crystal; functional; remark; Young's modulus E [GPa]
amorphous Cu oxide; ML-r2SCAN+rVV10; a learned potential made the glass; 74